Surrogate-model predictions

Crystal & Theory & Remark & Interface separation energy [J/m^2] \\
\hline
L21 Co$_{2}$MnSn(111) on a C49 ZrSi$_{2}$(010) substrate & surrogate r²SCAN+rVV10 & - & 4.41 \\
cubic Cu$_{3}$NbS$_{4}$(110) on an orthorhombic LaGaO$_{3}$(100) substrate & surrogate r²SCAN+rVV10 & - & 1.19 \\
hexagonal NbN(10$\bar{1}$1) on a cubic LaN(100) substrate & surrogate r²SCAN+rVV10 & this method failed a lab check: work of separation & 3.14 \\
Pm-3m YZn(111) on P63/mmc TaS2(0001) & surrogate r²SCAN+rVV10 & - & 2.39 \\
P63/mmc Hf3Al3C5(0001) on I4/mmm Na2HgO2(001) & surrogate r²SCAN+rVV10 & this method failed a lab check: work of separation & 2.81 \\
Fm-3m YB12(111) on Fd-3m LaMg2(111) & surrogate r²SCAN+rVV10 & - & 4.53 \\
I41/amd Sn(110) on Pm-3m SrMg(100) & surrogate r²SCAN+rVV10 & - & 1.84 \\
tetragonal CoPt(001) on a rhombohedral Ba$_{2}$BiSbO$_{6}$(01$\bar{1}$2) substrate & surrogate r²SCAN+rVV10 & this method failed a lab check: work of separation & 0.78 \\
orthorhombic ScGe$_{2}$(010) on a bcc Nb(110) substrate & surrogate r²SCAN+rVV10 & - & 4.36 \\
tetragonal NbAs(001) on an antifluorite Ir$_{2}$P(110) substrate & surrogate r²SCAN+rVV10 & - & 4.57 \\
hexagonal NbSi$_{2}$(0001) on a cubic GaN(111)A substrate & surrogate r²SCAN+rVV10 & this method failed a lab check: work of separation & 3.78 \\
rhombohedral Ba$_{2}$NF(01$\bar{1}$2) on an orthorhombic CaSO$_{4}$(100) substrate & surrogate r²SCAN+rVV10 & - & 0.44 \\